Estimates for ideal, clean interfaces

ML-predicted r²SCAN+rVV10 predicts that a Pt2Ge3(201) [Pnma]/ZrC(100) [Fm-3m] stack has an interface separation energy of 2.22 J/m².

ML-predicted r²SCAN+rVV10 predicts that Pnnm PtGe2(101) on F-43m CuI(110) (remark: this method failed a lab check: work of separation) has an interface separation energy of 0.72 J/m².

ML-predicted r²SCAN+rVV10 gives Tl(0001)/BeO(10−10) (remark: this method failed a lab check: a work of adhesion's change between two substrates) a work of interfacial separation per unit area of 0.45 J/m².

ML-predicted r²SCAN+rVV10 predicts that I4/mmm WSi2(001) on F-43m TiPtSn(110) (remark: this method failed a lab check: work of separation) has an interface separation energy of 2.97 J/m².

ML-predicted r²SCAN+rVV10 predicts that a Ta2Se(001) [P4/nmm]/PtAl(100) [P2_13] stack has an interface separation energy of 0.9 J/m².

ML-predicted r²SCAN+rVV10 gives a BiFeO3(11-20) [R3c]/SrZrO3(001) [Pnma] stack an interface separation energy of 2.54 J/m².

ML-predicted r²SCAN+rVV10 gives a NdGa2(0001) [P6/mmm]/HfMo2(100) [Fd-3m] stack an interface separation energy of 3.75 J/m².

ML-predicted r²SCAN+rVV10 gives a Gd2BiO2(103) [I4/mmm]/CaF2(110) [Fm-3m] stack (remark: this method failed a lab check: work of separation) an interface separation energy of 0.86 J/m².

ML-predicted r²SCAN+rVV10 gives a LuPd(100) [Pm-3m]/Cu3Au(100) [Pm-3m] stack an interface separation energy of 3.29 J/m².

ML-predicted r²SCAN+rVV10 predicts that R-3m Bi(0001) on P63/mmc Ti2AlN(0001) has an interface separation energy of 1.68 J/m².

ML-predicted r²SCAN+rVV10 predicts that a Mg(0001) [P6_3/mmc]/TbHg(100) [Pm-3m] stack has an interface separation energy of 1.71 J/m².

ML-predicted r²SCAN+rVV10 gives an In(001) [I4/mmm]/NaInSe2(11-20) [R-3m] stack (remark: this method failed a lab check: work of separation) an interface separation energy of 0.66 J/m².

ML-predicted r²SCAN+rVV10 predicts that a TaO2(100) [P4_2/mnm]/SiO2(10-11) [P3_221] stack (remark: this method failed a lab check: work of separation) has an interface separation energy of 2.45 J/m².

ML-predicted r²SCAN+rVV10 gives a Nb3Se4(10-10) [P6_3/m]/YAg(110) [Pm-3m] stack an interface separation energy of 1.89 J/m².

ML-predicted r²SCAN+rVV10 gives Fd-3m LaNi2(110) on P6/mmm LaCu2(10-11) an interface separation energy of 2.35 J/m².

ML-predicted r²SCAN+rVV10 predicts that an Ag(100) [Fm-3m]/C(0001) [P6_3/mmc] stack has an interface separation energy of 0.46 J/m².